These calculated values have been blurred a little, so none is exact.

The approximate HSE prediction for the transition level below conduction band (0/-1) of Si on Al's site next to Zr on Al's site in wurtzite AlN (P63mc) (remark: the host may rearrange around Si_Al–Zr_Al(-1)) is 0.69 eV.
Using approximate HSE, we find that the transition level below conduction band (-2/-4) for the Ge_{Al}–Zn_{Al} complex in sapphire (aluminium oxide) (remark: some electrons of Ge_Al–Zn_Al(-4) may be the host's own; Ge_Al–Zn_Al(-4) may not be converged) is about 0.2 eV.
For the V_{N}–H_{i} complex in wurtzite aluminium nitride (P6_3mc), we find the approximate HSE transition level below conduction band (-1/-2) to be 0.4 eV.
For the C_{O}–Nb_{Zr} complex in monoclinic zirconium oxide, the transition level below conduction band (-1/-2) at the approximate HSE level of theory is -0.09 eV.
Property: transition level below conduction band (0/-1); system: Hf on Si's site next to Si on N's site in β-Si3N4 (P63/m); approximate HSE value: about 1.9 eV.
For a system consisting of the H_{i}–H_{i} complex in h-boron nitride (P6_3/mmc), the approximate HSE transition level below conduction band (0/-2) is about 1.21 eV.
Q: What is the approximate HSE transition level below conduction band (-2/-3) for Ca on Ga's site next to Li on Ga's site in wurtzite GaN (P63mc)? A: 0.8 eV.
Result for S on O's site next to Sr on Hf's site in monoclinic HfO2 (P21/c), approximate HSE level, transition level below conduction band (0/-2): about 3.0 eV.
Going by approximate HSE, the transition level below conduction band (0/-1) for Zn on Si's site next to interstitial Cr in diamond cubic Si (Fd-3m) should be about 0.1 eV.
System: the S_{O}–Sc_{Hf} complex in monoclinic hafnium dioxide (P2_1/c) (remark: a level of S_O–Sc_Hf may be missing); functional: approximate HSE; transition level below conduction band (+3/+1): 4.05 eV.
